C4 Hg1 Mg1 N4 O4 (I4̄) was studied in ML-r2SCAN shifted to the HSE06 gap, where its real part of the refractive index at 589 nm with the electric field perpendicular to c equals 1.8. Within ML-r2SCAN+rVV10 shifted to the HSE06 gap, ordered BaTe₀.₅S₀.₅ (R3m) is found to have a real part of the refractive index at 589 nm with the electric field perpendicular to c of 2.4. Within ML-r2SCAN shifted to the HSE06 gap + spin-orbit coupling, Ag1 Bi1 O8 W2 (I4̄) is found to have a real part of the refractive index at 589 nm with the electric field perpendicular to c of 2.4. Within ML-r2SCAN shifted to the HSE06 gap, Bi1 O8 P2 Sc1 (P3̄m1) is found to have a real part of the refractive index at 589 nm with the electric field perpendicular to c of 1.9. Within ML-r2SCAN+U shifted to the HSE06 gap, Bi2 Mg1 O6 Ti1 (R3) is found to have a real part of the refractive index at 589 nm with the electric field perpendicular to c of 2.5. Within ML-r2SCAN shifted to the HSE06 gap, LiK2AsS4 (I-42m) is found to have a real part of the refractive index at 589 nm with the electric field perpendicular to c of 2.1. Within ML-r2SCAN+U shifted to the HSE06 gap, Am1 Fe2 Ra1 Te5 (P4/nmm) is found to have a real part of the refractive index at 589 nm with the electric field perpendicular to c of 3.1. Within ML-r2SCAN+rVV10 shifted to the HSE06 gap, KGa4Br5 (I4/m) is found to have a real part of the refractive index at 589 nm with the electric field perpendicular to c of 2.5. Within ML-r2SCAN shifted to the HSE06 gap, Hg1 In1 S2 (R3m) is found to have a real part of the refractive index at 589 nm with the electric field perpendicular to c of 3.1. LiRbGa2Br8 (R-3) was studied in ML-r2SCAN+rVV10 shifted to the HSE06 gap, where its real part of the refractive index at 589 nm with the electric field perpendicular to c equals 1.9. Within ML-r2SCAN shifted to the HSE06 gap, N2 Pd1 Sr2 (I4/mmm) is found to have a real part of the refractive index at 589 nm with the electric field perpendicular to c of 3.0. ordered In₀.₅Ga₁.₅O₃ (R3) was studied in ML-r2SCAN shifted to the HSE06 gap, where its real part of the refractive index at 589 nm with the electric field perpendicular to c equals 2.0.